Estimated by a model fitted to DFT

Within ML-estimated HSE06, W on the Mo sublattice directly beside one Ni atom in an interstitial position in 2H-MoS2 in P63/mmc is found to have a binding energy (positive if they attract) (between neutral defects) of -0.05 eV.
Substitutional Na on the In site with the Ga monovacancy as its nearest neighbour in InGaZnO4 in P2/m (an ordered alloy) was studied in surrogate HSE06, where its binding energy (positive if they attract) (Fermi level at the conduction band's bottom) equals -1.89 eV.
C on Al's site next to Sr on Al's site in sapphire (Al2O3) was studied in surrogate HSE06, where its binding energy associated with C_Al(-3) + Sr_Al(-1) → C_Al–Sr_Al(-4) equals -0.41 eV.
Ba on Zr's site next to Si on Zr's site in monoclinic ZrO2 in P21/c was studied in ML-HSE06, where its binding energy (positive if they attract) (Fermi level at the host's own trapped hole's level) equals 0.96 eV.
Within ML-HSE06, C on N's site next to Re on Ga's site in wurtzite GaN is found to have a charge-neutral pair binding energy of 2.78 eV.
Within ML-estimated HSE06, the Nb_Mg-V_O pair in MgO in Fm-3m is found to have a neutral-state association energy of 0.81 eV.
A single Mn interstitial paired with the O-on-N substitution at nearest-neighbour distance in wurtzite AlN in P63mc was studied in estimated HSE06, where its binding energy (Fermi level at the conduction band's bottom) equals 1.09 eV.
A defect pair of the vanadium interstitial and a lattice vacancy in diamond cubic silicon was studied in ML-predicted hybrid DFT (HSE06), where its E<sub>b</sub> (positive = bound) for (V<sub>Si</sub>–vanadium<sub>i</sub>) (q = +1) formed from V<sub>Si</sub> (q = 0) + vanadium<sub>i</sub> (q = +1) equals 2.42 eV.
Sn occupying one In site directly beside Al on the In sublattice in zinc-blende InP was studied in estimated HSE06, where its charge-neutral pair binding energy equals -0.02 eV.
Within ML-HSE06, a complex of Mg in place of one Si atom and Sb in place of one C atom in 4H-SiC is found to have a binding energy (positive if they attract) (Mg_Si(-2) + Sb_C(+1) → Mg_Si–Sb_C(-1)) of 1.28 eV.
The Be-on-C substitution immediately neighbouring Ti occupying one C site in cubic diamond (C) was studied in ML-HSE06, where its binding energy (positive if they attract) (Be_C(-2) + Ti_C(0) → Be_C–Ti_C(-2)) equals -0.58 eV.
Within estimated HSE06, tin substituting for gallium next to interstitial lithium in β-Ga2O3 is found to have a binding energy evaluated at the conduction band's bottom of -0.27 eV.
The Be_Si-K_i pair in α-quartz SiO2 in P3221 was studied in estimated HSE06, where its association energy for Be_Si(-2) + K_i(+1) → Be_Si–K_i(-1) equals 2.84 eV.
Ta substituting for La as a nearest neighbour of the Sr-on-La substitution in A-type La2O3 was studied in ML-HSE06, where its pair binding energy (Sr_La(-1) + Ta_La(+1) → Sr_La–Ta_La(0)) equals 0.32 eV.
Within surrogate HSE06, a complex of Cl substituting for O and a Cu atom at an interstitial site in zincite (ZnO) is found to have a charge-conserving binding energy for Cl_O(+1) + Cu_i(+2) → Cl_O–Cu_i(+3) of -1.02 eV.
One Ni atom in an interstitial position directly beside Zn occupying one Se site in zinc-blende ZnSe in F-43m was studied in ML-estimated HSE06, where its binding energy at E_F = the conduction band's bottom equals 0.84 eV.